Sr₂NiGe₈ | ML-estimated elastic constant C44 | 24.8 GPa